Estimated by a model fitted to DFT

4H-SiC, Ti_Si–F_Si center by ML-predicted HSE06 => pairing energy (positive if bound) for (F_Si-Ti_Si) (q = -3) formed from F_Si (q = -2) + Ti_Si (q = -1) 1.16 eV